Estimates, from a fitted model

For each compound: ML-estimated formation enthalpy [eV/atom]; ML-estimated volume per atom V₀ [Å³ per atom]; ML-estimated highest zone-center phonon frequency [cm^-1]; ML-estimated melting temperature [kelvin]
MnGe₄P: -0.12 17.54 329 893
Mg₁₃Te₃: -0.36 25.3 264 1086
Cs₃KF₄: -2.89 24.7 188 962
Ge₀.₅Si₀.₅O₂: -2.56 12.83 1077 1429
CrH₂SO₅: -1.58 10.09 2917 946
KMgNbH₁₂O₁₀: -1.53 9.48 3060 646
Re₂Mo₂O₁₃: -1.72 13.83 1093 960
Ba₂CoSn₂F₁₅: -3.08 14.45 630 993
CdNb₂F₁₂: -3.03 14.41 737 581
Ag3SbSe3 (R3c): -0.18 24.0 218 740
MnFe (Fm3̄m, cubic): -0.03 11.99 247 1659
Co₄Mo: -0.02 11.71 281 1591
BiCl5: -0.67 30.6 388 368
TbCoO₂: -2.60 13.10 588 1967
SiS₃: -0.63 23.9 653 667
Hf₂Eu: -0.07 27.9 145 1711
La₀.₉₅Sr₀.₀₅N₀.₉₄: -1.58 18.48 307 2241
GaOF: -2.61 10.78 763 1690
HCaN: -0.86 12.37 3229 1089
CsN: -0.19 30.8 1301 646
Lu₂In₁₅Pd₆: -0.51 20.8 189 1101
K₃Sb₃Re₂P₅: -0.35 25.5 453 1056
SGe2: -0.24 21.1 325 864
BaAl₄Sb₂O₁₂: -2.85 11.40 890 1844
Ti₃Si: -0.52 15.87 362 1998
K₂Er₇: 0.04 38.8 131 1110
RbTaS₃: -1.28 25.5 425 1259
SeO: -0.55 18.76 676 496
Li₂Cu₂WO₆: -1.79 10.52 866 1366
FeClS: -0.81 19.43 454 914
B₃H₁₆C₄O₄: -0.72 8.94 3405 345
ZnSi: 0.01 17.01 355 777